Estimated by a model fitted to DFT

R-3m RbLuS2(0001) on P2/c ZnWO4(110) by ML-r2SCAN+rVV10 => ideal work of separation 0.62 J/m²
La(111) on LiF(001) (rock salt structure) by ML-r2SCAN+rVV10 (remark: this method failed a lab check: a work of adhesion's change between two substrates) => ideal work of separation 0.3 J/m²